Surrogate-model predictions

Q: What does ML-predicted r2SCAN+rVV10 give for the B₂₇-TiB(001)/orthorhombic Li₂PdO₂(001) interface (remark: this method failed a lab check: work of separation)?
A: The work of separation is 2.8 J/m².

Q: What does ML-predicted r2SCAN+rVV10 give for the orthorhombic Ag₃Sn(100)/CsCl-type HoHg(110) interface?
A: The work of separation is 1.9 J/m².

Q: What does ML-predicted r2SCAN+rVV10 give for Pnma PdGe(011) on P6/mmm MgB2(10-11)?
A: The work of separation is 2 J/m².

Q: What does ML-predicted r2SCAN+rVV10 give for the perovskite gadolinium scandate (100)/orthorhombic lanthanum chromite (100) interface?
A: The work of separation is 3.4 J/m².

Q: What does ML-predicted r2SCAN+rVV10 give for I-42m NiSi3P4(102) on Pnma LaInO3(100)?
A: The work of separation is 1.5 J/m².

Q: What does ML-predicted r2SCAN+rVV10 give for P-3m1 PtSe2(0001) on Pm-3m BaNbO3(111)?
A: The work of separation is 1.8 J/m².

Task: estimate the ML-predicted r2SCAN+rVV10 result for the cubic SiC₂N₄(111)/cubic K₂Pt(111) interface.
Answer: work of separation 1.2 J/m²

Q: What does ML-predicted r2SCAN+rVV10 give for the rhombohedral cadmium cyanamide (011̄2)/tetragonal thorium oxysulfide (001) interface?
A: The work of separation is 0.5 J/m².

Task: estimate the ML-predicted r2SCAN+rVV10 result for Pt(111) on V-ended V3Si(111) (A15 structure) (remark: this method has passed no lab check, and failed one on pairs that react).
Answer: work of separation 5.3 J/m²

Task: estimate the ML-predicted r2SCAN+rVV10 result for the marcasite-type osmium diantimonide (110)/cubic barium fluoride (110) interface.
Answer: work of separation 0.3 J/m²

Q: What does ML-predicted r2SCAN+rVV10 give for P6/mmm YCu5(10-10) on R-3m Sb2Te2Se(0001) (remark: this method failed a lab check: work of separation)?
A: The work of separation is 1.7 J/m².

Q: What does ML-predicted r2SCAN+rVV10 give for the tetragonal VNi₃(001)/tetragonal molybdenum disilicide (101) interface?
A: The work of separation is 4.5 J/m².

Task: estimate the ML-predicted r2SCAN+rVV10 result for Fm-3m NaCl(100) on P4/nmm BiOCl(001).
Answer: work of separation 0.4 J/m²

Task: estimate the ML-predicted r2SCAN+rVV10 result for the face-centered cubic silver(110)/scheelite-type SrZnF₄(101) interface (remark: this method failed a lab check: work of separation).
Answer: work of separation 0.6 J/m²

Task: estimate the ML-predicted r2SCAN+rVV10 result for P63/mmc La(0001) on P63/mmc LaSeF(0001) (remark: this method failed a lab check: work of separation).
Answer: work of separation 1.3 J/m²

Task: estimate the ML-predicted r2SCAN+rVV10 result for the hexagonal SrAg₅(101̄0)/hexagonal vanadium aluminum carbide (101̄0) interface.
Answer: work of separation 1.5 J/m²

Q: What does ML-predicted r2SCAN+rVV10 give for I-4 Ti3Ge(110) on Fd-3m LuIr2(110)?
A: The work of separation is 4.4 J/m².

Q: What does ML-predicted r2SCAN+rVV10 give for R-3m Ca2PI(0001) on R-3m RbSmSe2(0001)?
A: The work of separation is 0.2 J/m².

Q: What does ML-predicted r2SCAN+rVV10 give for the scheelite-type CaZnF₄(101)/trigonal MgO₂H₂(0001) interface?
A: The work of separation is 0.7 J/m².

Task: estimate the ML-predicted r2SCAN+rVV10 result for the cubic lanthanum monosulfide (100)/cubic vanadium dihydride (110) interface.
Answer: work of separation 1.4 J/m²

Q: What does ML-predicted r2SCAN+rVV10 give for Fd-3m SrPd2(110) on Fm-3m TaC(100)?
A: The work of separation is 2.2 J/m².

Task: estimate the ML-predicted r2SCAN+rVV10 result for the orthorhombic Zr₂Se(010)/orthorhombic Nb₃B₄(101) interface.
Answer: work of separation 3.9 J/m²

Task: estimate the ML-predicted r2SCAN+rVV10 result for I4/mmm Sr4As2O(001) on P3121 GaAsO4(01-12).
Answer: work of separation 1.5 J/m²

Task: estimate the ML-predicted r2SCAN+rVV10 result for the cubic YNiBi(110)/orthorhombic germanium selenide (100) interface.
Answer: work of separation 1 J/m²

Q: What does ML-predicted r2SCAN+rVV10 give for the cubic YPd₃(110)/cubic Mo₃Ge(110) interface?
A: The work of separation is 4.4 J/m².

Task: estimate the ML-predicted r2SCAN+rVV10 result for the rhombohedral sodium lutetium sulfide (0001)/trigonal hafnium diselenide (0001) interface.
Answer: work of separation 0.4 J/m²

Q: What does ML-predicted r2SCAN+rVV10 give for the rhombohedral Ge₄As₂Te₇(0001)/cubic cesium hexachloroplatinate (111) interface?
A: The work of separation is 0.2 J/m².

Task: estimate the ML-predicted r2SCAN+rVV10 result for Pm-3m LaPb3(100) on Pm-3n W(110).
Answer: work of separation 2.7 J/m²

Q: What does ML-predicted r2SCAN+rVV10 give for potassium bromide (001) covered by molybdenum(110) (remark: this method failed a lab check: a work of adhesion's change between two substrates)?
A: The work of separation is 0.5 J/m².

Task: estimate the ML-predicted r2SCAN+rVV10 result for the CrB-type nickel monoboride (010)/trigonal Hf₂N₂S(011̄1) interface (remark: this method failed a lab check: work of separation).
Answer: work of separation 1.2 J/m²

Q: What does ML-predicted r2SCAN+rVV10 give for the bcc vanadium(100)/cubic LaRh₂(111) interface?
A: The work of separation is 3.3 J/m².

Q: What does ML-predicted r2SCAN+rVV10 give for the hexagonal LaCu₂(101̄1)/hexagonal niobium nitride (101̄0) interface?
A: The work of separation is 2.4 J/m².